# Neural-network predictions for real and hypothetical materials (not calculations)

We ran ML-DFT (r2SCAN) on Be4ZnS5 (P21) and found that its effective mass of holes is 0.9 mₑ.

We ran ML-DD-RSH-CAM on tellurium on the mercury site in Cd3HgTe4 (P-4m2) (remark: further charges may be stable) and found that its trap level Et − Ev (1+/0) is 0.4 eV.

When a neutral strontium-site vacancy in Pt3Sr2Zn2 (Cmcm) (μ_Sr at the Sr-rich limit) is calculated with ML-DFT (r2SCAN), the defect formation enthalpy ΔHf is 2.8 eV.

When Bi14Cd6Mg11Ca4 (C2/m) is calculated with ML-DFT (r2SCAN), the predicted Eg is 0.1 eV.

When the InGaAs (In content 93.75%)/AlAsSb (Sb content 93.75%) interface, strained to InP (001) is calculated with ML-HSE06 + SOC (remark: this method failed a lab check), the CBM of the second layer relative to the first layer is 1.1 eV.

When amorphous Co77B20Ni3 is calculated with ML-DFT (r2SCAN) (remark: a learned potential made the glass; the modulus is about 15% above a fully relaxed glass's), the Young's modulus is 176 GPa.

We ran ML-HSE06 + SOC on Al0.375Ga0.625As/GaAs0.875Sb0.125 on In0.5Al0.5P(001) (remark: this method failed a lab check) and found that its CBM of the second layer relative to the first layer is -0.3 eV.

When the sodium antimonate/calcium stannate interface, strained to PbTiO3 (001) is calculated with an ML model of a dielectric-dependent hybrid + SOC (remark: this method failed a lab check), the CBM of the second layer relative to the first layer is 1.8 eV.